Machine-learning estimates, not calculations

formula & space group & case & functional & remark & result \\
\hline
rutile GeO2 & - & Na occupying one Ge site next to a vacancy on the Ge sublattice & ML-predicted HSE06 & shallow levels aren't counted & location of ε(-1/-2) above the valence band edge 1.95 eV \\
sphalerite (ZnS) & - & nearest-neighbor pair of an extra, interstitial Li atom and a Hf atom occupying a Zn site & surrogate HSE06 & shallow levels aren't counted & transition level above valence band (+3/+1) 1.9 eV \\
ZrO2 & P21/c & Al on interstitial sites in the +1 charge state, monoclinic & surrogate r2SCAN & - & migration barrier 2.46 eV \\
wurtzite GaN & - & nearest-neighbour pair of Ta occupying one Ga site and the Mn_Ga substitutional defect & ML-HSE06 & - & binding energy of the neutral pair 2.26 eV \\
monoclinic HfO2 & - & substitutional Li on the Hf site next to Zr substituting for Hf & ML-estimated HSE06 & - & binding energy at E_F = the host's own trapped hole's level 0.01 eV \\
α-Al2O3 & - & single Ge atom replacing Al as a nearest neighbour of one Sn atom in place of a host Al atom & ML-estimated HSE06 & - & fixed-charge binding energy for Ge_Al(-1) + Sn_Al(-1) → Ge_Al–Sn_Al(-2) 0.09 eV \\
rutile SnO2 & - & complex of a C atom occupying an O site and a Be interstitial & ML-HSE06 & - & binding energy (attraction positive) for C_O(+2) + Be_i(+2) → C_O–Be_i(+4) -1 eV \\
bulk hexagonal BN & - & Hf on B's site next to Ti on B's site & ML-estimated HSE06 & shallow levels aren't counted & E(+2/+1) − E_VBM 1.85 eV \\
4H-SiC & P63mc & S on C's site next to Sn on Si's site & surrogate HSE06 & shallow levels aren't counted & ε(+1/0) above the valence band maximum 2.59 eV \\
C & Fd-3m & B on C's site next to a vacancy of C & estimated HSE06 & - & Fermi-level-dependent binding energy at the valence band's top 3.79 eV \\
α-quartz SiO2 & - & interstitial Cu atom next to the H interstitial & ML-estimated HSE06 & shallow levels aren't counted & ε(0/-2) − E_V 7.19 eV \\
Hf0.5Zr0.5O2 in hafnia's polar orthorhombic form, with Hf and Zr in alternate (001) planes & - & nearest-neighbour configuration of substitutional I on the O site and Cu at an interstitial site & estimated HSE06 & - & neutral binding energy 1.23 eV \\
silicon & - & Si vacancy directly beside an interstitial Mn atom & estimated HSE06 & shallow levels aren't counted & transition level below conduction band (+1/0) 0.78 eV \\
bixbyite In2O3 & - & Hf_In-Cr_i pair & estimated HSE06 & - & binding energy for Hf_In(+1) + Cr_i(+3) → Hf_In–Cr_i(+4) -1.14 eV \\
cuprite cuprous oxide & - & interstitial vanadium diffusion, doubly positive & surrogate hybrid DFT (HSE06) & - & migration barrier 0.86 eV \\
monoclinic Ga2O3 & - & Cu at an interstitial site and Ag at a site normally held by Ga side by side & surrogate HSE06 & shallow levels aren't counted & +1/0 transition level relative to the CBM (downward) 3.05 eV \\